formula & symmetry & theory & SOC-corrected formation energy [eV atom⁻¹] \\
\hline
Zn$_3$Te$_4$ & Cmmm & ML-r²SCAN+rVV10 & -0.29 \\
Hf2TeS6 & C2/m & ML-r²SCAN+rVV10 & -1.18 \\
Ag2Pd4AlMg & P-3m1 & ML-r2SCAN & -0.46 \\
KTaH$_2$Cl$_8$ & P$\bar{1}$ & ML-r²SCAN+rVV10 & -1.44 \\
Sc$_5$HfIr$_6$ & Immm & ML-r2SCAN & -1.08 \\
CaMg$_{12}$Cd$_7$O$_{20}$ & P2/m & ML-r2SCAN & -2.33 \\
V$_3$CoBi & Pm$\bar{3}$m & ML-r2SCAN & 0.09 \\
PbNa$_6$O$_{11}$ & Cc & ML-r²SCAN+U & -1.03 \\